Output of a DFT surrogate for possibly hypothetical materials (not simulated directly)

| formula | theory | remark | work of separation [J/m2] |
|---|---|---|---|
| bilayer TaOsSe4 | ML-r2SCAN+rVV10 | this method failed a lab check | 0.356 |
| 2L-Ca(OH)2 | ML-r2SCAN+rVV10 | this method failed a lab check | 0.461 |